Machine-learning estimates, not calculations

monoclinic HfO2 (P21/c), Ti on Hf's site next to interstitial vanadium (V, which isn't a vacancy)
functional: ML-predicted HSE06
binding energy (positive means attraction) for neutral defects: 1.2 eV

diamond cubic Si (Fd-3m), Y on Si's site next to interstitial Mn
functional: estimated HSE06
binding energy (positive means attraction) for E<sub>F</sub> at the VBM: 0.84 eV

alpha-quartz SiO2 (P3221), interstitial Li next to interstitial O
functional: ML-HSE06
binding energy (positive means attraction) for E<sub>F</sub> at the CBM: 1.01 eV